CsAuRh2S4 (space group P-3m1), (0001) surface by ML-r2SCAN+rVV10 → ionization potential 1.8 eV
strontium niobium oxide SrNb4O11 (space group P6_322), Sr–Nb exchange defect, charge: 0 by ML-r²SCAN → energy to exchange two nearby atoms 3.8 eV
K2MgNp2S6 (space group C2/m) by ML-r2SCAN+rVV10 and HSE06 → static permittivity 10
LaLuO3/Ba0.5Ca0.5Sn0.25Ge0.75O3 heterojunction on a (001) GdScO3 substrate by an ML model of a dielectric-dependent hybrid + SOC (remark: this method failed a lab check) → electron barrier from the first layer into the second -4.0 eV